{"formula": "CaCo2GeP (112) surface", "sg": "I4mm", "xc": "ML-r²SCAN", "surface energy per unit area [J m⁻²]": 1.26}
{"formula": "TiIrGe (110) surface", "sg": "P-421m", "xc": "ML-r²SCAN", "surface energy per unit area [J m⁻²]": 1.81}